Rough figures, taken from calculations and perturbed at random

According to approximate DFT-r2SCAN, interstitial C diffusion in corundum aluminum(III) oxide (q=+4) (remark: r2SCAN's barrier changed by +0.65 eV from the smaller supercell to the larger, so it may not be converged in the cell's size) has a migration barrier (in all three dimensions) of 3.84 eV.
At the approximate DFT-r2SCAN level, H migration by the interstitial mechanism in NiSi [Pnma] (orthorhombic) shows a migration barrier (along [0 1 0]) of 0.23 eV.
According to approximate DFT-r2SCAN, V(O)-mediated C(O) diffusion in anatase titanium(IV) oxide (q=0) has a migration barrier (along [0 1 0]) of 1.99 eV.
According to approximate DFT-r2SCAN, Bi migration by the vacancy mechanism in C [Fd-3m] (diamond-cubic, on C's site, paired with a vacancy of C, charge -1) (remark: r2SCAN's barrier changed by -0.99 eV from the smaller supercell to the larger, so it may not be converged in the cell's size) has a migration barrier (in all three dimensions) of 10.54 eV.
According to approximate DFT-r2SCAN, P migration by the interstitial mechanism in SrTiO3 [I4/mcm] (tetragonal, charge +5) has a migration barrier (in all three dimensions) of 2.26 eV.